Surrogate-model predictions

formula & system & method & remark & transition level above valence band (+4/+3) [eV] \\
\hline
m-HfO₂ & Zr–Fe complex (Zr_{Hf}–Feᵢ) & surrogate DFT-HSE06 & shallow levels aren't counted & 0.79 \\